{"compound": "AlN(10-10) covered by VAu2", "method": "ML-r2SCAN with HSE06 band edges", "remark": "this method failed a lab check", "electron barrier [eV]": 2.68}
{"compound": "β-Ga2O3(001) covered by FeGe", "method": "ML-r2SCAN with HSE06 band edges", "remark": "this method failed a lab check", "electron barrier [eV]": 0.79}